1. Nb3Ga on CdSe(0001): ML-r²SCAN with HSE06 band edges (remark: this method failed a lab check) n-type barrier height -0.40 eV
2. FeAl2V3O12 (C2/m), Fe and V on each other's sites, charge: 0: ML-r²SCAN+U swap energy ΔE_swap for two nearby atoms 1.05 eV